{"formula": "CsNaTeCl6", "sg": "P312", "xc": "ML-DFT-HSE06", "predicted band gap with spin-orbit coupling [eV]": 3.48}
{"formula": "Ba4SeO3", "sg": "Cmmm", "xc": "ML-DFT-HSE06", "predicted band gap with spin-orbit coupling [eV]": 2.72}
{"formula": "AgMo2Sc4", "sg": "C2/m", "xc": "ML-r2SCAN+rVV10", "predicted band gap with spin-orbit coupling [eV]": 0.00}
{"formula": "Sb2FeAlO6", "sg": "R3", "xc": "ML-r2SCAN+U", "predicted band gap with spin-orbit coupling [eV]": 1.97}
{"formula": "PdSi4", "sg": "I41/acd", "xc": "ML-DFT-r2SCAN", "predicted band gap with spin-orbit coupling [eV]": 0.01}
{"formula": "CaSnS3", "sg": "R-3", "xc": "ML-DFT-HSE06", "predicted band gap with spin-orbit coupling [eV]": 2.73}
{"formula": "RbCeO3Br", "sg": "Pmm2", "xc": "ML-DFT-r2SCAN", "predicted band gap with spin-orbit coupling [eV]": 1.29}
{"formula": "Pb2CuO2I2", "sg": "I4/mmm", "xc": "ML-DFT-HSE06", "predicted band gap with spin-orbit coupling [eV]": 1.38}
{"formula": "Ba3MgGeSb4", "sg": "P2_1", "xc": "ML-DFT-HSE06", "predicted band gap with spin-orbit coupling [eV]": 0.48}
{"formula": "Sc12Fe5Sb", "sg": "Immm", "xc": "ML-DFT-r2SCAN", "predicted band gap with spin-orbit coupling [eV]": 0.00}
{"formula": "Ca2NbO3Ge4", "sg": "P-4m2", "xc": "ML-DFT-r2SCAN", "predicted band gap with spin-orbit coupling [eV]": 0.01}
{"formula": "Ba3P6O6N8", "sg": "P-3", "xc": "ML-DFT-HSE06", "predicted band gap with spin-orbit coupling [eV]": 6.07}
{"formula": "Zn2PtAl3", "sg": "R-3m", "xc": "ML-DFT-r2SCAN", "predicted band gap with spin-orbit coupling [eV]": 0.00}
{"formula": "Sc2Ni3Zn2", "sg": "R-3m", "xc": "ML-DFT-r2SCAN", "predicted band gap with spin-orbit coupling [eV]": 0.00}
{"formula": "TiCuIn", "sg": "F-43m", "xc": "ML-DFT-r2SCAN", "predicted band gap with spin-orbit coupling [eV]": 0.15}
{"formula": "Cs6Rb3Cu2Sb4Pd9", "sg": "R-3m", "xc": "ML-r2SCANh", "predicted band gap with spin-orbit coupling [eV]": 1.00}